Rough figures, taken from calculations and perturbed at random.

For reference, the approximate r2SCAN+rVV10 with HSE06 band edges CBM of MoSTe relative to MoSeTe for MoSTe on MoSeTe is 0.3 eV.
System: the W0.75Mo0.25Te2/MoSeS vdW heterojunction; functional: approximate r2SCAN+rVV10 with HSE06 band edges; CBM of Mo0.25W0.75Te2 relative to MoSeS: about 0.60 eV.
The entry for the MoSSe/MoS2 vdW heterojunction records the approximate r2SCAN+rVV10 with HSE06 band edges CBM of MoSSe relative to MoS2 as about 0.23 eV.
The approximate r2SCAN+rVV10 with HSE06 band edges data give the CBM of InOBr relative to ZrSeS for the InOBr/ZrSeS vdW heterojunction as 0.26 eV.
The CBM of BiTeCl relative to GaSe for the BiTeCl/GaSe vdW heterojunction, according to approximate r2SCAN+rVV10 with HSE06 band edges, is -2.4 eV.
The approximate r2SCAN+rVV10 with HSE06 band edges CBM of HfNBr relative to MoSi2N4 for HfNBr on MoSi2N4 is 0.01 eV.
Based on approximate r2SCAN+rVV10 with HSE06 band edges, the CBM of HfNCl relative to GaS for the HfNCl/GaS vdW heterojunction is estimated at -0.7 eV.
